Estimates for ideal, clean interfaces

compound  method  remark  result
cubic MgO(100) deposited on cubic TmN(100)  ML-predicted r2SCAN+rVV10  -  work per unit area to separate the interface into two free surfaces 0.64 J/m^2
orthorhombic LiC(101) deposited on cubic AlSb(100)  ML-predicted r2SCAN+rVV10  -  work per unit area to separate the interface into two free surfaces 0.76 J/m^2
tetragonal W₅Si₃(110) deposited on tetragonal ZrSiSe(001)  ML-predicted r2SCAN+rVV10  -  work per unit area to separate the interface into two free surfaces 1.11 J/m^2
tetragonal TlAlF₄(001) deposited on monoclinic Sr₂B₂O₅(001)  ML-predicted r2SCAN+rVV10  -  work per unit area to separate the interface into two free surfaces 0.54 J/m^2
AgMg(110) on SrSnO3(001) (orthorhombic perovskite structure)  ML-predicted r2SCAN+rVV10  this method failed a lab check: a work of adhesion's change between two substrates  reversible work per unit area to separate the interface into two free surfaces 2.02 J/m^2
cubic PaN(111) deposited on tetragonal NiSi₃P₄(102)  ML-predicted r2SCAN+rVV10  this method failed a lab check: work of separation  work per unit area to separate the interface into two free surfaces 2.84 J/m^2
tetragonal MoSi₂(101) deposited on cubic CdS(110)  ML-predicted r2SCAN+rVV10  this method failed a lab check: work of separation  work per unit area to separate the interface into two free surfaces 1.45 J/m^2
orthorhombic TiB(001) deposited on cubic Ti₃AlC(100)  ML-predicted r2SCAN+rVV10  -  work per unit area to separate the interface into two free surfaces 6.08 J/m^2
tetragonal CuAu(001) deposited on orthorhombic BaCu₂S₂(100)  ML-predicted r2SCAN+rVV10  this method failed a lab check: work of separation  work per unit area to separate the interface into two free surfaces 2.41 J/m^2
hexagonal MoN(10-11) deposited on orthorhombic Ta₃S₂(010)  ML-predicted r2SCAN+rVV10  -  work per unit area to separate the interface into two free surfaces 1.61 J/m^2
hexagonal MnSb(10-10) deposited on cubic Ta(110)  ML-predicted r2SCAN+rVV10  -  work per unit area to separate the interface into two free surfaces 2.88 J/m^2
orthorhombic W₂C(111) deposited on orthorhombic CaH₂(100)  ML-predicted r2SCAN+rVV10  this method failed a lab check: work of separation  work per unit area to separate the interface into two free surfaces 2.38 J/m^2
tetragonal Sn(100) deposited on cubic Au(100)  ML-predicted r2SCAN+rVV10  -  work per unit area to separate the interface into two free surfaces 1.89 J/m^2
orthorhombic RuB₂(110) deposited on rhombohedral GaGeTe(0001)  ML-predicted r2SCAN+rVV10  this method failed a lab check: work of separation  work per unit area to separate the interface into two free surfaces 0.5 J/m^2
cubic Pb(111) deposited on orthorhombic WP₂(010)  ML-predicted r2SCAN+rVV10  -  work per unit area to separate the interface into two free surfaces 1.09 J/m^2
cubic ZrRu(100) deposited on tetragonal FeF₂(110)  ML-predicted r2SCAN+rVV10  this method failed a lab check: work of separation  work per unit area to separate the interface into two free surfaces 3.01 J/m^2